The following values are all machine-learning estimates of the named functional's results, rather than calculations or measurements. Some random noise has been added.

Within the ML-estimated HSE06 approximation, the neutral-pair binding energy for the Pt_i defect with substitutional Si as its nearest neighbour in germanium takes the value about 0.2 eV.
ML-estimated HSE06 puts the incremental interstitial binding energy for the defect in silicon made by adding the Mo_i defect to a dopant-vacancy complex of composition MgV (remark: all defects neutral) at 2.6 eV.
Property: neutral-pair binding energy; system: interstitial Sc paired with the Au-on-Ge substitution at nearest-neighbour distance in SiGe, ordered as zinc blende (the real alloy is random); ML-estimated HSE06 value: 1.9 eV.
The ML-estimated HSE06 functional places the interstitial detachment energy (cost of moving the added interstitial far from the cluster, all species neutral) for the Na_i defect attached to a single P4V defect in Ge (Fd-3m) at about 2.69 eV.
For the binding energy (cost of moving the two defects far apart, all species neutral) of SiGe (F-43m) with Ca at a site normally held by Si sitting right next to one Sn atom in place of a host Si atom, ML-estimated HSE06 yields about 0.13 eV.
The ML-estimated HSE06 functional places the defect-pair binding energy (all species neutral, positive for attraction) for the first-neighbour pair formed by a single Au interstitial and the Mo interstitial in Si (Fd-3m) at 0.6 eV.
The ML-estimated HSE06 number for the neutral complex binding energy of a complex of a substitutional Be atom and one Bi atom in place of a host Ge atom at nearest-neighbour separation in Ge is 1.4 eV.
As for a vacancy decorated with two Se and one Ga on adjacent substitutional sites in Si (remark: all defects neutral), the total vacancy-dopant binding energy with ML-estimated HSE06 comes out at 6.7 eV.
When a defect pair in SiGe with a single Cu atom replacing Ge next to B on the Ge sublattice is treated with ML-estimated HSE06, the defect binding energy (pair and separate parts all uncharged, positive means bound) is 0.6 eV.
For the first-neighbour pair formed by vanadium on the Si sublattice and a single Ni interstitial in SiGe (F-43m), the ML-estimated HSE06 neutral-pair binding energy (positive when the pair is more stable than its separate neutral parts) is 1.1 eV.
The ML-estimated HSE06 prediction for the binding energy (cost of moving the two defects far apart, all species neutral) of a pair of adjacent defects in SiGe, ordered as zinc blende (the real alloy is random) comprising one Ag atom in place of a host Si atom and the S interstitial is 1.0 eV.
[ML-estimated HSE06] The interstitial trapping energy (energy before capture minus energy after, neutral charge states throughout) for interstitial W bound to a vacancy with two N on neighbouring lattice sites in Si (Fd-3m) is about 2.1 eV.
Property: neutral-state binding energy; system: interstitial Mn and the In-on-Ge substitution in adjacent positions in the SiGe (F-43m) lattice; ML-estimated HSE06 value: 1.43 eV.
For reference, the ML-estimated HSE06 defect-defect binding energy for a pair of adjacent defects in germanium comprising the Ru interstitial and the N-on-Ge substitution (remark: all defects neutral) is about 2.2 eV.
For a system consisting of SiGe containing a single Mn interstitial and a single W atom replacing Ge as nearest neighbours (remark: all defects neutral), the ML-estimated HSE06 binding energy is about 2.1 eV.
Based on ML-estimated HSE06, the interstitial trapping energy for an interstitial vanadium atom trapped by a vacancy whose nearest neighbours include two Sb in Ge (remark: all defects neutral) is estimated at 2.36 eV.
Note on a defect pair in silicon with Sc at an interstitial site next to an interstitial W atom: binding energy (separated minus paired, all defects neutral) with ML-estimated HSE06 is 1.3 eV.
